Surrogate-model predictions

surrogate r2SCAN+rVV10 gives a film of orthorhombic Co2Si (001) on orthorhombic Ba3P4 (010) (remark: this method failed a lab check: work of separation) an ideal work of separation of 1.58 J m⁻².
surrogate r2SCAN+rVV10 gives a film of orthorhombic Ta5B6 (010) on D03 Fe3Al (110) an ideal work of separation of 5.7 J m⁻².
surrogate r2SCAN+rVV10 predicts that a film of orthorhombic Sr2Nb2O7 (010) on tetragonal ZnSiAs2 (101) has an ideal work of separation of 0.48 J m⁻².
surrogate r2SCAN+rVV10 predicts that a film of orthorhombic CsO (011) on rock-salt MgO (100) has an ideal work of separation of 0.17 J m⁻².
surrogate r2SCAN+rVV10 gives a film of hexagonal C (0001) on cubic RbCaF3 (100) (remark: this method failed a lab check: work of separation) an ideal work of separation of 0.21 J m⁻².
surrogate r2SCAN+rVV10 predicts that P6222 NbGe2(10-11) on I4/mmm Ba2ZnN2(101) (remark: this method failed a lab check: work of separation) has an ideal work of separation of 0.89 J m⁻².
surrogate r2SCAN+rVV10 gives a film of hexagonal Ta4AlC3 (0001) on L21 Co2FeAl (110) an ideal work of separation of 4.93 J m⁻².
surrogate r2SCAN+rVV10 predicts that Pm-3m TmTl(111) on Pnnm PtGe2(101) has an ideal work of separation of 2.5 J m⁻².
surrogate r2SCAN+rVV10 predicts that a film of trigonal Ni2In3 (01-11) on rhombohedral CuGaO2 (01-12) (remark: this method failed a lab check: work of separation) has an ideal work of separation of 0.9 J m⁻².
surrogate r2SCAN+rVV10 gives a film of cubic K2O (111) on hexagonal BeO (10-10) an ideal work of separation of 0.4 J m⁻².
surrogate r2SCAN+rVV10 gives a film of monoclinic Ta2Se3 (10-1) on hcp Tl (10-11) an ideal work of separation of 0.61 J m⁻².
surrogate r2SCAN+rVV10 gives a film of defect chalcopyrite ZnIn2Se4 (100) on tetragonal ZnGeAs2 (100) an ideal work of separation of 1.35 J m⁻².
surrogate r2SCAN+rVV10 gives a film of hexagonal NbN (10-10) on TaN (11-20) [P-62m] an ideal work of separation of 2.69 J m⁻².
surrogate r2SCAN+rVV10 predicts that a film of orthorhombic KCuO2 (010) on cubic NaBr (100) has an ideal work of separation of 0.2 J m⁻².
surrogate r2SCAN+rVV10 gives F-43m ZnTe(100) on Pm-3m BaSnO3(100) an ideal work of separation of 1.11 J m⁻².
surrogate r2SCAN+rVV10 gives a film of orthorhombic HfSi2 (010) on A15 Nb3Au (100) an ideal work of separation of 4.79 J m⁻².
surrogate r2SCAN+rVV10 gives a film of orthorhombic RuB2 (001) on rock-salt LiF (100) (remark: this method failed a lab check: work of separation) an ideal work of separation of 0.97 J m⁻².
surrogate r2SCAN+rVV10 predicts that a film of rock-salt InTe (100) on cubic ZnSe2 (110) (remark: this method failed a lab check: work of separation) has an ideal work of separation of 0.61 J m⁻².
surrogate r2SCAN+rVV10 gives Pb(111) on MoB(112) (α-MoB structure) (remark: this method has passed no lab check, and failed one on pairs that react) an ideal work of separation of 1.73 J m⁻².
surrogate r2SCAN+rVV10 gives a film of tetragonal Co2B (101) on cubic MgAu (111) an ideal work of separation of 2.65 J m⁻².
surrogate r2SCAN+rVV10 gives a film of rhombohedral KErTe2 (10-14) on orthorhombic LaCrO3 (001) an ideal work of separation of 1.01 J m⁻².
surrogate r2SCAN+rVV10 gives a film of tetragonal PbTiO3 (100) on orthorhombic SrCaSn (100) an ideal work of separation of 1.33 J m⁻².
surrogate r2SCAN+rVV10 predicts that P-6m2 ZrTe(10-10) on Fm-3m TbN(100) (remark: this method failed a lab check: work of separation) has an ideal work of separation of 0.56 J m⁻².
surrogate r2SCAN+rVV10 gives a film of orthorhombic BaMgF4 (010) on rhombohedral SmSI (0001) an ideal work of separation of 0.24 J m⁻².